Estimated by a model fitted to DFT

Crystal; Symmetry; Case; Theory; Result
bixbyite indium(III) oxide; -; manganese–sulfur complex (Mn_In–S_O); ML-estimated HSE06; complex binding energy for neutral defects (isolated defects minus complex) 0.39 eV
orthorhombic disilicon dinitride oxide; No. 36; calcium–phosphorus complex (Ca_Si–P_N); ML-estimated HSE06; complex binding energy for Ca_Si⁻ + P_N⁰ -> (Ca_Si-P_N)⁻ (isolated defects minus complex) 1.35 eV
wurtzite gallium nitride; -; carbon–chromium complex (C_N–Cr_i); ML-estimated HSE06; complex binding energy for Fermi level at the conduction band minimum (isolated defects minus complex) 0.6 eV
tetragonal STO; -; silver–magnesium complex (Ag_Ti–Mg_Sr); ML-predicted HSE06; complex binding energy for Ag_Ti³⁻ + Mg_Sr⁰ -> (Ag_Ti-Mg_Sr)³⁻ (isolated defects minus complex) 0.13 eV
diamond (carbon); -; defect pair of a substitutional magnesium atom and vanadium in an interstitial position; estimated HSE06; complex binding energy for Mg_C⁻ + vanadium_i⁺ -> (Mg_C-vanadium_i)⁰ (isolated defects minus complex) 4.92 eV
wurtzite aluminum nitride; No. 186; cadmium–sodium complex (Cd_Al–Na_Al); surrogate HSE06; complex binding energy for Cd_Al⁻ + Na_Al⁻ -> (Cd_Al-Na_Al)²⁻ (isolated defects minus complex) -0.2 eV
monoclinic ordered Hf0.5Zr0.5O2; No. 7; barium–oxygen complex (Ba_Hf–O_i), ordered alloy phase; estimated HSE06; complex binding energy for Ba_Hf⁰ + O_i⁰ -> (Ba_Hf-O_i)⁰ (isolated defects minus complex) 1.41 eV
4H-silicon carbide; -; arsenic–chromium complex (As_Si–Cr_Si); ML-predicted HSE06; complex binding energy for neutral defects (isolated defects minus complex) 1.33 eV